Estimates, from a fitted model

Columns: ML-estimated bulk modulus B [GPa]; ML-estimated atomic volume [Å³ per atom]; ML-estimated T_m [kelvins]; ML-estimated highest phonon frequency [cm-1]
Y₀.₉₈La₀.₀₂As₀.₉₉₄Sb₀.₀₀₆O₄ (I4₁/a) 159 11.9 1802 815
NaCaF3 57 13.8 1274 416
TiGa₄O₈ 161 11.0 1797 819
Mo₃Sb₆.₃Te₀.₇ (Im3̄m) 113 22 1503 268
Ba₃Ca₂Si₂N₆ (C2/c) 87 16.9 1667 900
AlPtFO3 161 10.4 1456 795
HfGeSe₃ 33.1 24 1275 258
YGe₁₂Os₄ 149 16.9 1502 292
HLuO₂ 106 10.6 1680 2387
LaGd₂ 33.6 34 1347 119
CaCd3Ti4O12 189 11.3 1742 773
Nb₄CoO₁₁ (P2₁/c) 170 11.5 1709 884
Ba2MnRe3O10 127 13.2 1561 756
ZrSe 118 19.9 2230 221
Mn(IN₃)₂ 15.5 23 563 1634
Sm₂Te₃O₁₂ 123 13.2 1524 814